These calculated values have been blurred a little, so none is exact

compound	space group	case	method	remark	result
α-Al2O3	R-3c	substitutional Si on the Al sublattice next to the O vacancy	approximate HSE06	Si_Al–v_O can rearrange into a lower defect	ε(+3/+2) referenced to the valence band edge 3.11 eV
monoclinic HfO2	-	Sn on the Hf site	approximate HSE06	-	thermodynamic charge transition level (+1/0) from the valence band -0.21 eV
HfZrO4	Pc	single W atom replacing Hf immediately neighbouring a vacancy left by a missing O atom, an ordered alloy	approximate HSE06	some electrons of W_Hf–v_O(-3) may be the host's own; some electrons of W_Hf–v_O(-4) may be the host's own	energy of the -3/-4 transition above the valence band top 4.95 eV
4H-SiC	-	Ge_Si-V_C complex	approximate HSE06	-	position of the -1/-2 level above the VBM 2.52 eV